Machine-learning estimates, not calculations

413 MAX phase AlTi4N3(0001) grown on hexagonal Co(10-10)
functional: ML-r2SCAN+rVV10
work of separation: 5.31 J/m^2

cubic Ni3Ge(110) grown on trigonal V6C5(0001)
functional: ML-r2SCAN+rVV10
work of separation: 4.99 J/m^2

hexagonal Zr(0001) grown on cubic ScAl3(111)
functional: ML-r2SCAN+rVV10
work of separation: 3.15 J/m^2

tetragonal InBi(001) grown on orthorhombic AuSn4(001)
functional: ML-r2SCAN+rVV10
work of separation: 0.58 J/m^2

Rh(111) deposited on YAlO3(010)
functional: ML-r2SCAN+rVV10
remark: this method failed a lab check: a work of adhesion's change between two substrates
work of separation: 2.26 J/m^2

hexagonal WC(11-20) grown on cubic SrMg(111)
functional: ML-r2SCAN+rVV10
work of separation: 2.65 J/m^2

orthorhombic Ag2BaSnS4(001) grown on cubic BaTe(100)
functional: ML-r2SCAN+rVV10
work of separation: 0.6 J/m^2

cubic Ca(110) grown on hexagonal MoSe2(0001)
functional: ML-r2SCAN+rVV10
remark: this method failed a lab check: work of separation
work of separation: 1.01 J/m^2

hexagonal Hf(0001) grown on orthorhombic RuB2(100)
functional: ML-r2SCAN+rVV10
work of separation: 4.9 J/m^2

Sb(0001) deposited on Si-terminated RuSi(111)
functional: ML-r2SCAN+rVV10
remark: this method has passed no lab check, and failed one on pairs that react
work of separation: 0.83 J/m^2

cubic Nb3Ge(111) grown on monoclinic TaON(100)
functional: ML-r2SCAN+rVV10
remark: this method failed a lab check: work of separation
work of separation: 2.19 J/m^2

hexagonal AuSn(10-10) grown on tetragonal PdHg(110)
functional: ML-r2SCAN+rVV10
work of separation: 1.49 J/m^2

body-centered cubic Na(110) grown on hexagonal MoSe2(0001)
functional: ML-r2SCAN+rVV10
remark: this method failed a lab check: work of separation
work of separation: 0.77 J/m^2

cubic GaN(110) grown on orthorhombic perovskite YScO3(001)
functional: ML-r2SCAN+rVV10
work of separation: 2.43 J/m^2

hexagonal YGa2(0001) grown on tetragonal TaMoN(001)
functional: ML-r2SCAN+rVV10
work of separation: 1.96 J/m^2

Ag(001) deposited on Zr-terminated Zr2SnC(0001)
functional: ML-r2SCAN+rVV10
remark: this method has passed no lab check, and failed one on pairs that react
work of separation: 3.14 J/m^2

AgMg(110) deposited on B-terminated ScB2(0001)
functional: ML-r2SCAN+rVV10
remark: this method has passed no lab check, and failed one on pairs that react
work of separation: 3.24 J/m^2

Cmc21 Ge2ON2(110) on P63/mmc BN(0001)
functional: ML-r2SCAN+rVV10
work of separation: 0.44 J/m^2

L12 VRh3(110) grown on orthorhombic RuSb2(110)
functional: ML-r2SCAN+rVV10
remark: this method failed a lab check: work of separation
work of separation: 3.01 J/m^2

hexagonal SrPd5(10-10) grown on full-Heusler Co2MnGe(111)
functional: ML-r2SCAN+rVV10
work of separation: 4.09 J/m^2

cubic Th3P4(110) grown on tetragonal Cu2CdSiTe4(110)
functional: ML-r2SCAN+rVV10
work of separation: 1.45 J/m^2

Fm-3m Pb(100) on Pm-3m NiAl(110)
functional: ML-r2SCAN+rVV10
work of separation: 1.55 J/m^2

orthorhombic Ag2O3(010) grown on zinc-blende BN(100)
functional: ML-r2SCAN+rVV10
work of separation: 5.17 J/m^2

cubic CsAu(110) grown on tetragonal ScPO4(100)
functional: ML-r2SCAN+rVV10
work of separation: 0.59 J/m^2

tetragonal TiAl3(001) grown on orthorhombic Y3TaO7(010)
functional: ML-r2SCAN+rVV10
remark: this method failed a lab check: work of separation
work of separation: 1.25 J/m^2

orthorhombic NiSi(001) grown on cementite-type Cr3C(001)
functional: ML-r2SCAN+rVV10
work of separation: 4.98 J/m^2

tetragonal Ti2N(110) grown on Cu3Au-type NbIr3(110)
functional: ML-r2SCAN+rVV10
work of separation: 5.66 J/m^2

antifluorite Rh2P(100) grown on sulvanite-type Cu3VSe4(110)
functional: ML-r2SCAN+rVV10
remark: this method failed a lab check: work of separation
work of separation: 1.72 J/m^2

orthorhombic HfSi(001) grown on tetragonal PbTiO3(100)
functional: ML-r2SCAN+rVV10
remark: this method failed a lab check: work of separation
work of separation: 1.69 J/m^2

Cc Cu2SnS3(010) on I-42d CuGaS2(110)
functional: ML-r2SCAN+rVV10
work of separation: 1.2 J/m^2

P63mc GaN(0001)B on P63/mmc WS2(0001)
functional: ML-r2SCAN+rVV10
work of separation: 0.49 J/m^2

trigonal Ta2C(10-10) grown on monoclinic Pd5B2(201)
functional: ML-r2SCAN+rVV10
work of separation: 4.68 J/m^2